Surrogate-model predictions

TaRu (101) (P4/mmm) deposited on VB2 (10-12) (P6/mmm); surrogate r²SCAN+rVV10; ideal work of separation: 4.48 J/m^2
WB (001) (I4_1/amd) deposited on Mg2SiO4 (100) (Pnma); surrogate r²SCAN+rVV10 (remark: this method failed a lab check: work of separation); ideal work of separation: 0.96 J/m^2